All results below come from a machine-learned surrogate that estimates what the named method would give; none is a calculation or measurement. Some random noise has been added.

The value we adopt for the ML-estimated hybrid DFT (HSE06) interstitial binding energy (relative to the existing neutral cluster and a distant neutral interstitial, positive if bound) of the Ti_i defect trapped by a cluster of two In substituted next to a vacancy in diamond cubic silicon (#227) is 1.7 eV.
With exchange and correlation described by ML-estimated hybrid DFT (HSE06), the total vacancy-dopant binding energy for a cluster of two P and two S substituted next to a vacancy in diamond cubic silicon (Fd-3m) (remark: all defects neutral) is 9.3 eV.
Checked the ML-estimated hybrid DFT (HSE06) binding energy (positive if they attract) (between neutral defects) for the hydrogen interstitial adjacent to the ruthenium interstitial in cubic indium(III) oxide and got 0.2 eV.
Within the ML-estimated hybrid DFT (HSE06) approximation, the stepwise interstitial binding energy for one hydrogen atom in an interstitial position added to a vacancy whose nearest neighbours include three Ga in diamond-cubic Ge (Fd-3m) (remark: all defects neutral) takes the value about 2.39 eV.
The short answer is that the ML-estimated hybrid DFT (HSE06) pair binding energy (energy released on pairing) for neutral pair from neutral constituents for a nickel dopant on an aluminum site next to a cobalt dopant on an aluminum site in rhombohedral LaAlO3 (R-3c) is 0.9 eV.
Here the work of adhesion (energy per area to part the interface into relaxed surfaces, leaving the impurity where the energy is lower) for Au(001) in contact with Li2SiO3(100) (lithium metasilicate structure) across an interface containing 13.1 oxygen atoms per square nanometre (remark: this method failed a lab check: a work of adhesion's change between two substrates) is given by ML-estimated r²SCAN+rVV10 as 0.49 J/m^2.
Q: What is the ML-estimated DFT (r2SCAN) relaxed interfacial work of separation for Ag(111) on Ti-terminated Ti5Si3(0001) (Mn5Si3 structure) with 0.43 ML of fluorine between them (remark: not checked against measurements)? A: about 0.8 J/m^2.
For interstitial fluorine bound to a vacancy whose nearest neighbours include one As in diamond-cubic Ge (remark: all defects neutral), the stepwise interstitial binding energy at the ML-estimated hybrid DFT (HSE06) level of theory is 2.3 eV.
For the Ba<sub>B</sub>-v<sub>B</sub> complex in h-BN, the ML-estimated hybrid DFT (HSE06) E<sub>b</sub> (neutral pair from neutral constituents, energy released on pairing) is 3.22 eV.
In the ML-estimated r²SCAN+rVV10 description of the Pd(001)/RuO2(110) (rutile structure) interface after the addition of boron at a dose of 7.1e14 cm^-2 (remark: this method has passed no lab check, and failed one on pairs that react), the relaxed film-substrate work of separation is about 2.4 J/m^2.
For the dopant segregation energy (best interface site relative to the semiconductor interior, negative if the interface is preferred) of a substitutional sulfur atom at the interface of Sc on Si(001) (remark: an idealized interface), ML-estimated DFT (r2SCAN) yields about -3.47 eV.
For the interface segregation energy (referenced to the dopant inside the semiconductor, negative if the best interface site attracts it) for Be5Au on Si(001) with a substitutional indium atom at the interface (remark: an idealized interface), the ML-estimated DFT (r2SCAN) value is -1.92 eV.
The table lists the ML-estimated DFT (r2SCAN) energy of segregation (dopant at the optimal interface site minus dopant in the semiconductor) for HfRu on Si(001) with indium on the Si sublattice at the interface (remark: an idealized interface) as about -0.8 eV.
For reference, the ML-estimated DFT (r2SCAN) dopant segregation energy for an interstitial sulfur atom at an interface site in the Ni3Si/SiGe(001) stack (remark: an idealized interface) is about -3.4 eV.
Note that the ML-estimated DFT (r2SCAN) interface segregation energy (lowest-energy interface site minus semiconductor bulk site) for the As_Si substitutional defect at the interface between a-Al2Hf2O7 and Si(001) (remark: an idealized interface; a learned potential made the glass) is about -0.5 eV.
